Machine-learning estimates for possibly hypothetical materials (not first-principles results):

[ML-DD-r2SCANH with spin-orbit coupling] Al4CdCu4Sn4Hg3Te16 in Pm: predicted band gap Eg = 0.94 eV
[ML-HSE06 + SOC] In0.3125Ga0.6875As/In0.25Al0.5Ga0.25P on InP(001) (remark: this method failed a lab check): conduction band lineup (In0.25Al0.5Ga0.25P measured from In0.3125Ga0.6875As) = 0.49 eV
[ML-DD-RSH-CAM] CuBiO2 in No. 11, nickel-for-copper substitution (remark: further charges may be stable): trap level Et − Ev (0/+) = 1.84 eV
[ML-HSE06+D3] Bi4GeO7 in P-3m1, neutral O vacancy, O-rich: E_form = 2.65 eV
[ML-r2SCAN] GaMg2Cu4Ca in No. 166: formation enthalpy = -0.11 eV per atom
[ML-PBEsol + SOC] Ta4ScS8 in No. 194: bulk resistivity at room temperature = 90 μΩ-cm
[ML-HSE06 + SOC] MgS1−xSex (x = 0.5)/Ge heterostructure (substrate: InP(001)) (remark: this method failed a lab check): conduction band lineup (Ge measured from MgS0.5Se0.5) = -0.78 eV
[an ML model of a dielectric-dependent hybrid + SOC] CaSnO3/AgSbO3 on La0.5Y0.5ScO3(001) (remark: this method failed a lab check): conduction band lineup (AgSbO3 measured from CaSnO3) = -2.36 eV